Machine-learning estimates for materials that may not exist (not first-principles results):

[ML-r²SCAN+rVV10] a-(ZnO)0.652(SnO2)0.243(Ta2O5)0.083(In2O3)0.022 (remark: a learned potential made the glass): formation energy per atom (E_form) = -1.94 eV/atom
[ML-r²SCAN+rVV10] amorphous Sn37Zn31Ga19Pb13 oxide (remark: a learned potential made the glass): formation energy per atom (E_form) = -1.75 eV/atom
[ML-r²SCAN+rVV10] a-(CaO)0.63(SiO2)0.37 (remark: a learned potential made the glass): formation energy per atom (E_form) = -3.25 eV/atom
[ML-r²SCAN+rVV10] a-(ZnO)0.45(GeO2)0.3(SiO2)0.25 (remark: a learned potential made the glass): formation energy per atom (E_form) = -2.03 eV/atom
[ML-r²SCAN] amorphous W68Zr18Ti14 (remark: a learned potential made the glass): formation energy per atom (E_form) = 0.31 eV/atom
[ML-r²SCAN+rVV10] a-(In2O3)0.361(SiO2)0.449(SnO2)0.19 (remark: a learned potential made the glass): formation energy per atom (E_form) = -2.18 eV/atom
[ML-r²SCAN+rVV10] a-(In2O3)0.538(BaO)0.323(ZnO)0.138 (remark: a learned potential made the glass): formation energy per atom (E_form) = -1.98 eV/atom
[ML-r²SCAN+rVV10] amorphous Al69Co20Ge11 oxynitride with 32% N (remark: a learned potential made the glass): formation energy per atom (E_form) = -2.21 eV/atom
[ML-r²SCAN] Fe57Ni14Co6B23 metallic glass (remark: a learned potential made the glass): formation energy per atom (E_form) = -0.01 eV/atom
[ML-r²SCAN+rVV10] a-Ge19Sb48Se22S11 (remark: a learned potential made the glass): formation energy per atom (E_form) = -0.02 eV/atom
[ML-r²SCAN+rVV10] a-(ZrO2)0.594(La2O3)0.212(GeO2)0.194 (remark: a learned potential made the glass): formation energy per atom (E_form) = -3.42 eV/atom
[ML-r²SCAN+rVV10] amorphous Si32C31H32O5 at 2.116 g/cm³ (remark: a learned potential made the glass): formation energy per atom (E_form) = -0.20 eV/atom
[ML-r²SCAN+rVV10] a-(BaO)0.71(WO3)0.29 (remark: a learned potential made the glass): formation energy per atom (E_form) = -2.90 eV/atom
[ML-r²SCAN+rVV10] amorphous Zn57Ga30In13 oxide (remark: a learned potential made the glass): formation energy per atom (E_form) = -1.72 eV/atom
[ML-r²SCAN] Co89Zr6Hf5 metallic glass (remark: a learned potential made the glass): formation energy per atom (E_form) = 0.01 eV/atom
[ML-r²SCAN+rVV10] a-(WO3)0.42(ZrO2)0.31(HfO2)0.27 (remark: a learned potential made the glass): formation energy per atom (E_form) = -2.96 eV/atom
[ML-r²SCAN+rVV10] a-(SiO2)0.62(ZnO)0.26(SrO)0.12 (remark: a learned potential made the glass): formation energy per atom (E_form) = -2.74 eV/atom
[ML-r²SCAN+rVV10] a-(Y2O3)0.52(TiO2)0.374(Ta2O5)0.106 (remark: a learned potential made the glass): formation energy per atom (E_form) = -3.67 eV/atom
[ML-r²SCAN+rVV10] a-(SiO2)0.507(B2O3)0.254(Y2O3)0.239 (remark: a learned potential made the glass): formation energy per atom (E_form) = -3.14 eV/atom
[ML-r²SCAN] Al36Ni35Co18Si11 metallic glass (remark: a learned potential made the glass): formation energy per atom (E_form) = -0.38 eV/atom
[ML-r²SCAN] Fe62Mo9B29 metallic glass (remark: a learned potential made the glass): formation energy per atom (E_form) = 0.01 eV/atom
[ML-r²SCAN+rVV10] a-Ge20Te25Se55 (remark: a learned potential made the glass): formation energy per atom (E_form) = -0.08 eV/atom
[ML-r²SCAN+rVV10] a-Zr95O5 (ρ = 3.457 g/cm³) (remark: a learned potential made the glass): formation energy per atom (E_form) = 0.12 eV/atom
[ML-r²SCAN+rVV10] a-Si0.94Mg0.06O1.559N0.254 (remark: a learned potential made the glass): formation energy per atom (E_form) = -2.64 eV/atom